# Values estimated by a neural network (not simulated directly)

amorphous Si79Sc11Sr10 oxide
functional: ML-r2SCAN meta-GGA
remark: a learned potential made the glass
per-atom formation energy: -3.04 eV/atom

glassy MgAlSiLaOx (Mg:Al:Si:La = 44:34:13:9)
functional: ML-r2SCAN meta-GGA
remark: a learned potential made the glass
per-atom formation energy: -3.07 eV/atom

amorphous As10Te75Se15
functional: ML-r2SCAN+D3
remark: a learned potential made the glass
per-atom formation energy: 0.11 eV/atom

glassy Si-Ta-Al-O-N (cation ratio Si:Ta:Al = 48:31:21, N/(N+O) = 0.15)
functional: ML-r2SCAN meta-GGA
remark: a learned potential made the glass
per-atom formation energy: -2.62 eV/atom

glassy Ge–As–S (19 at.% Ge, 56 at.% As and 25 at.% S)
functional: ML-r2SCAN+D3
remark: a learned potential made the glass
per-atom formation energy: -0.01 eV/atom

glassy SiLaAlOx (Si:La:Al = 74:19:7)
functional: ML-r2SCAN meta-GGA
remark: a learned potential made the glass
per-atom formation energy: -3.09 eV/atom

amorphous Al51Mg28Si11Ti10 oxide
functional: ML-r2SCAN meta-GGA
remark: a learned potential made the glass
per-atom formation energy: -3.05 eV/atom

glassy Al–As–Se–S (16 at.% Al, 16 at.% As, 48 at.% Se and 20 at.% S)
functional: ML-r2SCAN+D3
remark: a learned potential made the glass
per-atom formation energy: -0.36 eV/atom